Rough figures, taken from calculations and perturbed at random

GaN (P63mc), migration of interstitial Cu, wurtzite, charge +1; approximate HSE06; migration energy (within the (0 0 1) plane): 0.72 eV
InP, Ti_In–V_In complex with charge -2, zinc-blende; approximate HSE06; kinetic barrier to long-range diffusion (in all three dimensions): 1.68 eV